Calculated results with some random noise added

According to approximate HSE06, a defect pair of F at an interstitial site and N on the C site (Fᵢ–N_C) in 4H-silicon carbide has a binding energy (positive if they attract) (N_C(+1) + F_i(-1) → N_C–F_i(0)) of 1.02 eV.
At the approximate HSE06 level, a defect pair of the W vacancy and N on the S site (V_W–N_S) in tungstenite (tungsten disulfide) in No. 194 shows a binding energy (positive if they attract) (Fermi level at the valence band's top) of 0.08 eV.
At the approximate HSE06 level, a defect pair of Zr on the Hf site and Sn on the Hf site (Zr_Hf–Sn_Hf) in baddeleyite-type hafnium oxide shows a binding energy (positive if they attract) (Sn_Hf(-2) + Zr_Hf(0) → Sn_Hf–Zr_Hf(-2)) of 0.04 eV.
According to approximate HSE06, a defect pair of Si on the Ga site and an As-on-Ga antisite (Si_Ga–As_Ga) in gallium arsenide (GaAs) has a transition level above valence band (+2/+1) of 0.41 eV.
At the approximate HSE06 level, a defect pair of H at an interstitial site and the F vacancy (Hᵢ–V_F) in fluorite calcium fluoride (remark: the atom fills the vacancy; at or just beyond a band edge in HSE06) shows a transition level above valence band (0/-2) of 9.36 eV.
At the approximate HSE06 level, Ni migration by the interstitial mechanism in Al2O3 in C2/m (θ-phase, charge 0) shows a migration barrier (along [0 1 0]) of 0.09 eV.
According to approximate HSE06, a defect pair of N on the O site and Al on the Sc site (N_O–Al_Sc) in cubic scandium oxide has a transition level above valence band (0/-1) of 2.88 eV.
According to approximate HSE06, a defect pair of Mg on the Zr site and Al on the Zr site (Mg_Zr–Al_Zr) in monoclinic zirconia (remark: the host may rearrange around Al_Zr–Mg_Zr(-1)) has a binding energy (positive if they attract) (Al_Zr(-1) + Mg_Zr(0) → Al_Zr–Mg_Zr(-1)) of 0.79 eV.
According to approximate HSE06, Be on Al's site next to Si on Al's site in wurtzite AlN in P63mc has a binding energy (positive if they attract) (between neutral defects) of 5.14 eV.
At the approximate HSE06 level, a defect pair of the B vacancy and Be on the B site (V_B–Be_B) in cubic boron nitride (remark: Be_B–v_B can rearrange into a lower defect) shows a binding energy (positive if they attract) (Be_B(-1) + v_B(-1) → Be_B–v_B(-2)) of -0.59 eV.
At the approximate HSE06 level, Al migration by the interstitial mechanism in GeO2 in P3121 (α-quartz, charge +3) shows a migration barrier (along [0 0 1]) of 0.39 eV.
At the approximate HSE06 level, a vacancy of Be next to interstitial H in wurtzite BeO in P63mc shows a transition level above valence band (-1/-3) of 7.72 eV.
At the approximate HSE06 level, a defect pair of Li at an interstitial site and the Si vacancy (Liᵢ–V_Si) in alpha-quartz silica in No. 154 (remark: the host may rearrange around v_Si–Li_i(0)) shows a binding energy (positive if they attract) (v_Si(-1) + Li_i(+1) → v_Si–Li_i(0)) of 2.12 eV.
At the approximate HSE06 level, a defect pair of the O vacancy and Zn on the Cu site (V_O–Zn_Cu) in cuprite (cuprous oxide) shows a binding energy (positive if they attract) (between neutral defects) of -0.03 eV.
According to approximate HSE06, a defect pair of Na on the Zn site and F on the O site (Na_Zn–F_O) in zinc oxide (ZnO) (remark: a level of Na_Zn may be missing) has a binding energy (positive if they attract) (Fermi level at the conduction band's bottom) of 1.29 eV.
According to approximate r2SCAN, interstitial Ru (Ruᵢ) diffusion in strontium titanate (SrTiO₃) in No. 140 (tetragonal, +4 charge state, unpaired electrons: 2) (remark: The search reached its limit of time before it had tried every likely hop, so a lower path is likelier than usual; The test that the top is a first-order saddle didn't settle) has a migration barrier (in all three dimensions) of 0.16 eV.
According to approximate HSE06, a defect pair of Na on the Mg site and N on the O site (Na_Mg–N_O) in magnesium oxide (MgO) has a binding energy (positive if they attract) (N_O(-1) + Na_Mg(-1) → N_O–Na_Mg(-2)) of -1.09 eV.
According to approximate HSE06, In on Sn's site next to interstitial H in rutile SnO2 in P42/mnm has a binding energy (positive if they attract) (between neutral defects) of 3.13 eV.
At the approximate HSE06 level, a defect pair of the Ga vacancy and Si on the Sb site (V_Ga–Si_Sb) in gallium antimonide (GaSb) (remark: Si_Sb–v_Ga can rearrange into a lower defect) shows a transition level above valence band (-1/-2) of 0.02 eV.
According to approximate HSE06, a defect pair of H at an interstitial site and the As vacancy (Hᵢ–V_As) in aluminum arsenide (AlAs) has a transition level above valence band (-1/-2) of 2.31 eV.
At the approximate HSE06 level, Li on Ga's site next to S on O's site in β-Ga2O3 in C2/m (remark: Li_Ga–S_O(+4) has rearranged away from the named sites; S_O(+4) may not be converged; the host may rearrange around S_O(+4)) shows a binding energy (positive if they attract) (Li_Ga(0) + S_O(+4) → Li_Ga–S_O(+4)) of 6.04 eV.
At the approximate r2SCAN level, diffusion of the Hf_Y-V_Y complex in yttrium oxide (Y₂O₃) in No. 206 (bixbyite, -2 charge state) shows a migration barrier (in all three dimensions) of 3.49 eV.
At the approximate HSE06 level, a defect pair of Ti on the Hf site and Mg on the Hf site (Ti_Hf–Mg_Hf) in ordered Hf₀.₅Zr₀.₅O₂ in No. 7 (ordered mixed crystal) (remark: the host may rearrange around Mg_Hf–Ti_Hf(+1); the host may rearrange around Mg_Hf(+1); a lower state of Mg_Hf(+1) may be missing) shows a binding energy (positive if they attract) (Mg_Hf(+1) + Ti_Hf(0) → Mg_Hf–Ti_Hf(+1)) of 0.38 eV.
At the approximate r2SCAN level, diffusion of the As_N-V_N complex in silicon nitride (Si₃N₄) in No. 176 (β-phase, +1 charge state) shows a migration barrier (along [0 0 1]) of 4.94 eV.